PaAgSi (P63/mmc), (0001) surface
functional: ML-DFT (r2SCAN)
surface energy: 1.61 J/m2

Lu2Hf3Bi2O12 (P-1), at 300 K
functional: ML-DFT (r2SCAN)
isotopically pure lattice thermal conductivity: 1.77 W/(m K)

tetragonal Dy11In6Si4 (I4/mmm, tetragonal)
functional: ML-DFT (r2SCAN)
remark: 4f levels left out
estimated band gap: 0.00 eV

AgTaO3/Ba0.5Ca0.5HfO3 on SrHf0.5Ge0.5O3(001)
functional: an ML model of a dielectric-dependent hybrid + spin-orbit coupling
remark: this method failed a lab check
electron barrier from the first layer into the second: 1.83 eV

HgS (P3221), (10-10) surface
functional: ML-r2SCAN+rVV10
ionization energy: 6.11 eV

3C-SiC with an a-Nb0.7Mg0.3O2.05 overlayer
functional: ML-r2SCAN with hybrid band edges
remark: a learned potential made the glass; this method failed a lab check
electron barrier: 1.17 eV

cubic Hf3TaC4 (Pm-3m, cubic)
functional: ML-DFT (PBEsol)
shear modulus: 216 GPa

orthorhombic ZnInAsTe (Pca21, orthorhombic), arsenic-site vacancy
functional: ML-DD-RSH-CAM
remark: further charges may be stable
transition level above valence band (0/-1): 0.99 eV